Surrogate-model predictions

## Pm-3m TbZn(100) on R-3m Bi(01-12)
ML-estimated r²SCAN+rVV10 results
separation work: 2.05 J m⁻²

## Fm-3m Cu(100) on Pnnm OsP2(010)
ML-estimated r²SCAN+rVV10 results
remark: this method failed a lab check: work of separation
separation work: 2.86 J m⁻²

## NbSi2 (10-10) (P6_222) on KBr (100) (Fm-3m)
ML-estimated r²SCAN+rVV10 results
remark: this method failed a lab check: work of separation
separation work: 0.66 J m⁻²

## Fm-3m ZrC(100) on Fm-3m ScSe(100)
ML-estimated r²SCAN+rVV10 results
separation work: 1.2 J m⁻²